Estimates, from a fitted model

# ML-estimated lattice parameter a [Å]
MnCe4Te6O (P6_3mc) = 8.54
Mg4Ta2S9 (P-3c1) = 6.156
MgCdC4Se4N4 (I-4) = 11.56
Ta0.828Ba0.092As (I4_1md) = 7.31
HfV2Pt4 (I4/mmm) = 5.300
Al4Pd3GdO12 (Im-3) = 8.14
CdMgGe (P-62m) = 6.88
RuSnY (F-43m) = 7.39
La0.2Gd0.8 (R-3m) = 4.354
RuSn1.6As1.4 (Im-3) = 7.72
YMn2.8405Co0.1495Zn15.24In3.77 (Fd-3m) = 11.21
Co2SbTe2 (P6_3/mmc) = 4.886
Al3NRu4 (P4/mmm) = 3.850
Cu2AlB2 (I4/mmm) = 3.414
SmSb12Ru4 (Im-3) = 9.23
NaCa2.97Ba0.03C2O7F3 (P32) = 7.24
TaRbSi3O9 (P-6c2) = 6.93
MgEu (Pm-3m) = 4.025
LaGdCr2O8 (I-4m2) = 7.01
Gd26Fe8In9 (P4/mbm) = 10.69
CoGd2C2 (P4_2/mnm) = 4.721
Ba3Sc2O5Fe2P2 (I4/mmm) = 4.022
V0.36Ge0.64S2 (P6_3/mmc) = 4.620
Ga12CoGd4 (Im-3m) = 8.28
Cs2Se2 (P-62m) = 10.13
As1.64CaFe2P0.36 (I4/mmm) = 3.874
Ba0.9Eu0.1ZnSi (P6_3/mmc) = 4.666
V2CuGe (P4/mmm) = 3.867
S2InIr (Fm-3m) = 5.449
YbV3O9 (R-3) = 9.16
SnPbSm (F-43m) = 5.051
GdGaNi2 (Fm-3m) = 5.541